ML estimates (not calculations)

ML-r²SCAN+rVV10 with HSE06 band edges gives monolayer antimonene on Nb2CS2 (remark: this method failed a lab check) an electron Schottky barrier of 1.59 eV. ML-r²SCAN+rVV10 with HSE06 band edges predicts that the In (001)/monolayer ZrNCl junction (remark: this method failed a lab check) has an electron Schottky barrier of 0.18 eV.